Learned estimates of DFT results for real and hypothetical materials (not first-principles results):

[an ML model of the study of a defect (r²SCAN, against HSE06's band edges)] magnesium heptaboride (MgB7) [Imma], Pd dopant on a B site (remark: further charges may be stable): defect formation energy for a midgap Fermi level, minimized over the allowed atomic chemical potentials = 4.14 eV